Estimated by a model fitted to DFT

Within surrogate r2SCAN, the Cu interstitial with charge +2 in WSe2 (P63/mmc) (bulk 2H) is found to have a migration energy of 0.85 eV.

Within ML-r2SCAN, Y(i)^+3 in rutile GeO2 is found to have a rate-limiting migration barrier of 1.02 eV.

Zr_i(+1) in ZnTe (F-43m) (zinc-blende) was studied in ML-r2SCAN, where its migration energy equals 1.61 eV.

Pt in interstitial configuration in the 0 charge state in zircon, ZrSiO4 was studied in ML-predicted r2SCAN, where its rate-limiting migration barrier equals 0.6 eV.

Within ML-predicted r2SCAN, P on interstitial sites in charge state +5 in bixbyite Y2O3 is found to have a long-range migration barrier of 2.6 eV.

Within ML-estimated r2SCAN, the interstitial Sr atom in charge state +2 in ZnO (P63mc) (wurtzite) is found to have a diffusion barrier of 0.64 eV.

Interstitial N in the -1 charge state in Sc2O3 (bixbyite) was studied in estimated HSE06, where its energy barrier for diffusion (excluding formation) equals 1.61 eV.

P(O) diffusing via V(O) with charge 0 in BeO (P63mc) (wurtzite) was studied in ML-HSE06, where its rate-limiting migration barrier equals 4.09 eV.

In in interstitial configuration in charge state +1 in SiC (F-43m) (3C) was studied in ML-predicted HSE06, where its diffusion barrier equals 1.8 eV.

Zn-site Ni with an adjacent Zn vacancy [0] in zinc-blende ZnS was studied in ML-estimated r2SCAN, where its migration energy equals 1.58 eV.

Ni migration by the interstitial mechanism in Si (Fd-3m) (diamond-cubic, charge +1) was studied in ML-predicted HSE06, where its migration barrier equals 0.27 eV.

Within ML-estimated r2SCAN, interstitial As diffusion in HfZrO4 (Pc) (ordered ferroelectric, charge +1) is found to have a diffusion barrier of 1.14 eV.

The Co interstitial [+3] in SnO (P4/nmm) (tetragonal) was studied in estimated HSE06, where its rate-limiting migration barrier equals 0.96 eV.

Within surrogate r2SCAN, Ti_Si + V_Si complex in NiSi2 (Fm-3m) (fluorite-type) is found to have an energy barrier for diffusion (excluding formation) of 1.84 eV.

The +3 state of Fe in interstitial configuration in Cu2O (cuprite) was studied in ML-estimated r2SCAN, where its migration energy equals 0.39 eV.

Interstitial Pd [0] in zinc-blende AlAs was studied in ML-predicted r2SCAN, where its energy barrier for diffusion (excluding formation) equals 0.41 eV.